According to ML-r²SCAN with HSE06 band edges, vanadium at the zinc position in Cu$_{2}$ZnSiTe$_{2}$S$_{2}$ (C2, No. 5) (growth conditions most conducive to defect formation) (remark: further charges may be stable) has a formation energy (E$_{F}$ = E$_{g}$/2) of 1.2 eV.
According to ML-r²SCAN+rVV10, glassy PZrON (27 at.% P, 5.5 at.% Zr, 45.2 at.% O and 22.3 at.% N) (remark: a learned potential made the glass) has an elastic modulus of 98 GPa.